Estimates, from a fitted model

# ML-estimated thermal conductivity [W m⁻¹ K⁻¹]; ML-estimated melting temperature T_m [kelvin]; ML-estimated volume per atom [Å³]; ML-estimated characteristic Debye temperature [kelvin]
PH12C4Cl, 2.24 245 10.69 239
NbSe5V, 1.43 1145 21.6 218
CoNbSi, 10.8 2144 13.44 557
Mn2.9Ga1.1, 9.4 1333 13.77 383
GeRhSe3, 4.71 1093 21.9 222
B2Rb2S7Sr3, 1.04 1130 26.3 220
LaMn2O5 (Pbam), 2.37 1860 11.66 476
Ca2.94Fe0.06Ga2Si3O12H0.28, 4.60 1809 10.81 686